Values estimated by a neural network for possibly hypothetical materials (not simulated directly)

1. Pr2NiB7 in Pm: ML-DFT (r2SCAN) smallest intraband plasma frequency 2.10 eV
2. RbB<sub>2</sub> in R-3m: ML-rev-vdW-DF2 density of states at the Fermi energy 0.379 per eV per atom
3. Pd9CuAu2 in P4/mmm: ML-DFT (r2SCAN) inverse volume compressibility 179 GPa
4. Y<sub>4</sub>AsPSe<sub>2</sub> in P2/m: ML-DFT (r2SCAN) mean imaginary dielectric constant ε₂ due to interband transitions at wavelengths of 800 to 2500 nm 4.2